Machine-learning estimates for possibly hypothetical materials (not calculations)

According to ML-r²SCAN+rVV10, a-Te0.51Ag0.49 (remark: a learned potential made the glass) has an elastic modulus of 34 GPa.
According to ML-r²SCAN+rVV10, a-Se0.46S0.34P0.2 (remark: a learned potential made the glass) has an elastic modulus of 12 GPa.
According to ML-r²SCAN+rVV10, a-Ta0.54Bi0.46O2.04 (remark: a learned potential made the glass) has an elastic modulus of 68 GPa.
According to ML-r²SCAN+rVV10, amorphous Si31Al23Sr23Zr23 oxynitride with 29% N (remark: a learned potential made the glass) has an elastic modulus of 103 GPa.
At the ML-r²SCAN+rVV10 level, amorphous gallium indium tin oxide (In/(Ga+In+Sn) = 0.23, Sn/(Ga+In+Sn) = 0.16) (remark: a learned potential made the glass) shows an elastic modulus of 120 GPa.
According to ML-r²SCAN+rVV10, amorphous B53Ga43Ni4 at 1.824 g/cm³ (remark: a learned potential made the glass) has an elastic modulus of 109 GPa.
At the ML-r²SCAN+rVV10 level, amorphous Ta61Mo39 oxide (remark: a learned potential made the glass) shows an elastic modulus of 67 GPa.
According to ML-r2SCAN, Fe0.61Cr0.17B0.15Si0.07 amorphous alloy (remark: a learned potential made the glass; the modulus is about 15% above a fully relaxed glass's) has an elastic modulus of 160 GPa.
According to ML-r²SCAN+rVV10, amorphous Ti43Al39Si18 oxide (remark: a learned potential made the glass) has an elastic modulus of 118 GPa.
At the ML-r²SCAN+rVV10 level, a-Ca0.57Zr0.23Si0.2O1.43 (remark: a learned potential made the glass) shows an elastic modulus of 84 GPa.
According to ML-r²SCAN+rVV10, a-Zn0.8Ta0.2Ox (remark: a learned potential made the glass) has an elastic modulus of 91 GPa.
According to ML-r2SCAN, Fe0.7B0.25Zr0.05 amorphous alloy (remark: a learned potential made the glass; the modulus is about 15% above a fully relaxed glass's) has an elastic modulus of 179 GPa.